Estimated by a model fitted to DFT

monoclinic ZrO2 in P21/c, interstitial K next to interstitial vanadium (V, which isn't a vacancy) by ML-HSE (remark: shallow levels aren't counted) → trap depth E_c − E_t (+4/+3) 3 eV